Estimates for ideal, clean interfaces

cubic NiMnSb(100)/tetragonal Ni₃P(110) junction by ML-r2SCAN+rVV10 → W_sep 3.01 J m⁻²